ML-HSE gives SrAg2SiTe3S (Cm) an optical refractive index of 2.70. ML-HSE predicts that CsCuF6 (R-3) has an optical refractive index of 1.657.